{"formula": "amorphous Ge35Sb14Ga8Te43", "xc": "an ML model of a learned potential", "density [g/cm³]": 5.45}
{"formula": "Y0.54Si0.41Ti0.05O1.368N0.241 glass", "xc": "an ML model of a learned potential", "density [g/cm³]": 4.16}
{"formula": "75.6SiO2-22Sc2O3-2.4TiO2 glass (mol%)", "xc": "an ML model of a learned potential", "density [g/cm³]": 2.68}
{"formula": "As34Ge15Sb11Te35Se5 glass", "xc": "an ML model of a learned potential", "density [g/cm³]": 5.23}
{"formula": "amorphous Si84Al11La5 oxide", "xc": "an ML model of a learned potential", "density [g/cm³]": 2.43}
{"formula": "80SiO2-20TiO2 glass (mol%)", "xc": "an ML model of a learned potential", "density [g/cm³]": 2.36}
{"formula": "Si0.63La0.27Sc0.1O0.984N0.554 glass", "xc": "an ML model of a learned potential", "density [g/cm³]": 4.02}
{"formula": "Si0.74Mg0.14La0.12O0.976N0.549 glass", "xc": "an ML model of a learned potential", "density [g/cm³]": 3.27}
{"formula": "Al0.37Si0.33La0.3O0.939N0.484 glass", "xc": "an ML model of a learned potential", "density [g/cm³]": 4.20}
{"formula": "62.1SiO2-26.2Al2O3-11.7La2O3 glass (mol%)", "xc": "an ML model of a learned potential", "density [g/cm³]": 3.22}
{"formula": "59SiO2-15.6Sc2O3-25.4SrO glass (mol%)", "xc": "an ML model of a learned potential", "density [g/cm³]": 3.21}
{"formula": "amorphous Si56Sr40Mg4 oxide", "xc": "an ML model of a learned potential", "density [g/cm³]": 3.32}
{"formula": "amorphous Ta49As42La9 oxynitride with 40% N", "xc": "an ML model of a learned potential", "density [g/cm³]": 6.09}
{"formula": "amorphous Ti52Si48 oxynitride with 8% N", "xc": "an ML model of a learned potential", "density [g/cm³]": 3.13}
{"formula": "amorphous La70Si30 oxynitride with 24% N", "xc": "an ML model of a learned potential", "density [g/cm³]": 5.45}
{"formula": "Si0.45Y0.33Mg0.22O1.195N0.28 glass", "xc": "an ML model of a learned potential", "density [g/cm³]": 3.70}
{"formula": "51.2SiO2-25Al2O3-23.8SrO glass (mol%)", "xc": "an ML model of a learned potential", "density [g/cm³]": 2.91}
{"formula": "amorphous Si83Mg17 oxide", "xc": "an ML model of a learned potential", "density [g/cm³]": 2.27}
{"formula": "42SiO2-41TiO2-17MgO glass (mol%)", "xc": "an ML model of a learned potential", "density [g/cm³]": 3.08}
{"formula": "Ge37Al12Sb27Te24 glass", "xc": "an ML model of a learned potential", "density [g/cm³]": 5.25}
{"formula": "amorphous Ge30Ga9Si11Te50", "xc": "an ML model of a learned potential", "density [g/cm³]": 4.97}
{"formula": "89SiO2-11TiO2 glass (mol%)", "xc": "an ML model of a learned potential", "density [g/cm³]": 2.23}
{"formula": "As34Ge11Te35Se20 glass", "xc": "an ML model of a learned potential", "density [g/cm³]": 4.85}
{"formula": "44.5Al2O3-23.5La2O3-18.5SiO2-13.4ZrO2 glass (mol%)", "xc": "an ML model of a learned potential", "density [g/cm³]": 4.20}
{"formula": "62.5MgO-13.6Al2O3-23.9SiO2 glass (mol%)", "xc": "an ML model of a learned potential", "density [g/cm³]": 2.80}
{"formula": "78.8SiO2-15.8Ta2O5-5.5Sc2O3 glass (mol%)", "xc": "an ML model of a learned potential", "density [g/cm³]": 3.58}
{"formula": "amorphous As56Sb16Se23S5", "xc": "an ML model of a learned potential", "density [g/cm³]": 4.73}
{"formula": "amorphous Ta66Co34 oxynitride with 36% N", "xc": "an ML model of a learned potential", "density [g/cm³]": 6.09}
{"formula": "amorphous Ge12Sb3S39Te46", "xc": "an ML model of a learned potential", "density [g/cm³]": 4.36}
{"formula": "Mg16Sb8Se65Te11 glass", "xc": "an ML model of a learned potential", "density [g/cm³]": 4.49}
{"formula": "Sb33Te67 glass", "xc": "an ML model of a learned potential", "density [g/cm³]": 6.09}
{"formula": "amorphous Al74Y26 oxide", "xc": "an ML model of a learned potential", "density [g/cm³]": 3.62}